Surrogate-model predictions

{"formula": "Hf₅Si₃(0001)/ZrTe₅(010) stack", "xc": "ML-r2SCAN+rVV10", "separation work [J/m^2]": 1.95}